# Learned estimates of DFT results (not first-principles results)

Crystal & Symmetry & Method & Remark & Result \\
\hline
interface of InAlAs (81.25% In) with In0.625Al0.375As0.625P0.375 on a (110) InAs0.3125P0.6875 substrate & - & ML-HSE06 + spin-orbit coupling & this method failed a lab check & conduction band discontinuity ΔEc (positive if higher in the second layer) 0.27 eV \\
amorphous C93Si7 (ρ = 3.284 g/cm³) & - & ML-r²SCAN+rVV10 & a learned potential made the glass & Young's modulus (Y) 657 GPa \\
Zr24Ta8Si8C21N7 & No. 164 & ML-r2SCAN meta-GGA & - & Drude plasma energy ħΩ_p 3.05 eV \\
Sr4Ge6O19 & I23 & ML-HSE06 hybrid DFT & - & high-frequency dielectric constant 3.33 \\
amorphous Ta80Y12Si8 oxide & - & an ML model of a learned potential & - & dens. 6.09 g cm⁻³ \\
Y3Ti/amorphous alumina gate stack, interfacial oxygen 7 nm⁻² & - & ML-r2SCAN meta-GGA & a learned potential made the glass & unrelaxed Wad 2.94 J/m^2 \\
Ba2Ga3PtTl2In2 & No. 5 & ML-r2SCAN meta-GGA & - & predicted E_gap 0.00 eV \\
CaLa3Ni2 & No. 72 & ML-r2SCAN meta-GGA & - & Drude plasma energy ħΩ_p 2.65 eV \\
TaMn3Cr2O12 & No. 15 & ML-r²SCAN+U & - & bulk modulus 186 GPa \\
interface of HgZnS (56.25% Hg) with AlGaAs (12.5% Al) on a (001) GaAs substrate & - & ML-HSE06 + spin-orbit coupling & this method failed a lab check & valence band discontinuity ΔEv (positive if higher in the first layer) -0.86 eV \\
Gd3HoSi3(310) slab & No. 220 & ML-r2SCAN meta-GGA & - & r²SCAN adsorption energy of O -3.21 eV \\
amorphous Si29Te35S36 (at.%) & - & ML-r²SCAN+D3 & a learned potential made the glass & form. energy -0.31 eV/atom \\